Estimates from a network trained on simulations (not simulated directly).

CuYCaS3 (space group Cmcm, No. 63) was studied in ML-r2SCAN, where its bulk modulus B_0 equals 61 GPa.
SiO7N2 (space group Cmc21, No. 36) was studied in ML-r²SCAN+rVV10, where its bulk modulus B_0 equals 17.5 GPa.
Hf6O7 (space group Im-3m, No. 229) was studied in ML-r2SCAN, where its bulk modulus B_0 equals 233 GPa.
AlFe2GeSi (space group Pmma, No. 51) was studied in ML-r2SCAN, where its bulk modulus B_0 equals 152 GPa.